crystal  symmetry  functional  remark  estimated smallest valence-to-conduction band separation at the same k-point [eV]
Ag2CuGeSe4  I-4  ML-hybrid DFT (HSE06)  -  0.54
CaTi(BO3)2  Pmn21  ML-hybrid DFT (HSE06)  -  4.86
PmAlF6  R-3m  ML-DFT (r2SCAN)  4f levels left out  7.92
KCa3Al3GaO12  P-1  ML-r²SCAN+U  -  2.44
Li4Cd4Sb3P  P321  ML-DFT (r2SCAN)  -  0.79
K2CaZn2Se4  C2/m  ML-r²SCAN+rVV10  -  2.30
NiSn3O8  P4332  ML-hybrid DFT (HSE06)  -  2.67
KCa4(BO3)3  Ama2  ML-hybrid DFT (HSE06)  -  6.66
CsNaNpF6  P-31c  ML-r²SCAN+U  -  2.89
RbNaMgCl4  Pmc21  ML-hybrid DFT (HSE06)  -  6.22
LaMg2ScF6  R3  ML-hybrid DFT (HSE06)  -  1.86
PbSr2W2O8  I41cd  ML-r²SCAN+U  -  1.36
Zr5TiMo12O47S  P1  ML-hybrid DFT (HSE06)  -  2.89
TiRu2O6  Pbcn  ML-hybrid DFT (HSE06)  -  1.50
Cd2SnGe2Te3N2  P3m1  ML-DFT (r2SCAN)  -  0.69
Ca2BeS3  Immm  ML-hybrid DFT (HSE06)  -  3.13
GaTaO3  Cmc21  ML-hybrid DFT (HSE06)  -  2.39
TaV5Zn3Ni3O21  Pm-3m  ML-r²SCAN+U  -  2.98
PtCr2ZrO6  Cm  ML-DFT (r2SCAN)  -  0.97
CrAs2O6  P21  ML-r²SCAN+U  -  1.06
Lu6CrO12  R-3  ML-DFT (r2SCAN)  -  0.65
Cs2Eu2(SeO3)(TeO3)Cl4  Pm  ML-hybrid DFT (HSE06)  -  2.05
SrSn(SeO4)2  P-3  ML-DFT (r2SCAN)  -  3.53
NiNb2O6 (nickel niobate)  P42/mnm  ML-r²SCAN+U+rVV10  -  2.84
CsNdTe2  R-3m  ML-r²SCAN+rVV10  4f levels left out  2.20
KAlSeTe  Pmm2  ML-hybrid DFT (HSE06)  -  2.44
C22H32MgO4P2S4  P-1  ML-r²SCAN+rVV10  -  2.92
KSm(ThO3)2  C2/c  ML-DFT (r2SCAN)  4f levels left out  4.33
Na2Li3F5  C2/m  ML-hybrid DFT (HSE06)  -  9.27
K2SrMgF6  P21/c  ML-r²SCAN+rVV10  -  7.59
Cs4CrF7  F-43m  ML-r²SCAN+U  -  4.05
Dy2O(SeO3)2  P42/ncm  ML-hybrid DFT (HSE06)  4f levels left out  4.87